Estimates for ideal, clean interfaces

Q: What does ML-estimated r²SCAN+rVV10 give for SiTe2(0001) with a ScGe(111) overlayer?
A: The interface separation energy is 1.08 J/m².

Q: What does ML-estimated r²SCAN+rVV10 give for RhTe(10-10) with a Pd7Se2(001) overlayer?
A: The interface separation energy is 1.61 J/m².

Task: estimate the ML-estimated r²SCAN+rVV10 result for La2Sn2O7(100) with a CaGeN2(001) overlayer.
Answer: interface separation energy 2.45 J/m²

Task: estimate the ML-estimated r²SCAN+rVV10 result for PrHg(110) with a TiAl(110) overlayer.
Answer: interface separation energy 2.03 J/m²

Q: What does ML-estimated r²SCAN+rVV10 give for K3OI(100) with a SrSb2O6(10-12) overlayer?
A: The interface separation energy is 1.7 J/m².

Q: What does ML-estimated r²SCAN+rVV10 give for PtSn2(110) with a LuMg(111) overlayer?
A: The interface separation energy is 2.46 J/m².

Q: What does ML-estimated r²SCAN+rVV10 give for GaPO4(0001) with an YB2(10-11) overlayer (remark: this method failed a lab check: work of separation)?
A: The interface separation energy is 2.68 J/m².

Task: estimate the ML-estimated r²SCAN+rVV10 result for Ba(110) on LaInO3(100) (orthorhombic perovskite structure) (remark: this method failed a lab check: a work of adhesion's change between two substrates).
Answer: work of interfacial separation per unit area 1.84 J/m²

Q: What does ML-estimated r²SCAN+rVV10 give for V(110) on Na2O(111) (antifluorite structure) (remark: this method failed a lab check: a work of adhesion's change between two substrates)?
A: The work of interfacial separation per unit area is 0.45 J/m².

Task: estimate the ML-estimated r²SCAN+rVV10 result for P-3m1 SrMg2N2(0001) on P63mc ZnO(10-10).
Answer: interface separation energy 1.68 J/m²

Task: estimate the ML-estimated r²SCAN+rVV10 result for ScNi2(110) with a ZrRh3(111) overlayer.
Answer: interface separation energy 4.3 J/m²

Q: What does ML-estimated r²SCAN+rVV10 give for ZrMo2(110) with a Zr5Si3(10-10) overlayer?
A: The interface separation energy is 5.28 J/m².